Calculated results with some random noise added

approximate hybrid DFT (HSE06) gives the vacancy-boron pair (v_Al–B_Al) in wurtzite AlN (remark: B_Al–v_Al can rearrange into a lower defect) a donor level (+/0) above Ev of 1.67 eV.
approximate hybrid DFT (HSE06) gives the hydrogen-nitrogen pair (H_i–N_O) in periclase (MgO) a binding energy (energy released on pairing) for N_O⁰ + H_i⁺ ⇌ (N_O-H_i)⁺ of 0.9 eV.
approximate hybrid DFT (HSE06) predicts that the yttrium-nitrogen pair (Y_Hf–N_O) in HfZrO4 in Pc (chemically ordered alloy) (remark: the host may rearrange around N_O–Y_Hf(+4); N_O–Y_Hf(+4) may not be converged) has a transition level (4+/3+) above Ev of 1.05 eV.
approximate hybrid DFT (HSE06) gives N on O's site next to a vacancy of In in InGaZnO4 in P2/m (an ordered alloy) (remark: N_O–v_In(+4) may not be converged; N_O–v_In(+2) may not be converged) a transition level (4+/2+) above Ev of 1.05 eV.
approximate hybrid DFT (HSE06) gives the scandium-aluminum pair (Sc_Ga–Al_Ga) in alpha-GaN a binding energy (energy released on pairing) for Al_Ga⁰ + Sc_Ga⁰ ⇌ (Al_Ga-Sc_Ga)⁰ of -0.1 eV.
approximate hybrid DFT (HSE06) gives N on O's site next to Ti on In's site in bixbyite In2O3 in Ia-3 a binding energy (energy released on pairing) for neutral defects of 1.09 eV.
approximate hybrid DFT (HSE06) gives the magnesium-aluminum pair (Mg_Sc–Al_Sc) in bixbyite Sc2O3 a binding energy (energy released on pairing) for Al_Sc⁰ + Mg_Sc⁰ ⇌ (Al_Sc-Mg_Sc)⁰ of 0.35 eV.
approximate hybrid DFT (HSE06) gives Nb on Zr's site next to interstitial F in monoclinic ZrO2 in P21/c (remark: Nb_Zr–F_i(+2) can rearrange into a lower defect; Nb_Zr–F_i(+2) is lower with its parts further apart; Nb_Zr–F_i can rearrange into a lower defect; the host may rearrange around Nb_Zr–F_i(+2); F_i(+1) can rearrange into a lower defect; F_i can rearrange into a lower defect) a binding energy (energy released on pairing) for Nb_Zr⁺ + F_i⁺ ⇌ (Nb_Zr-F_i)²⁺ of -0.34 eV.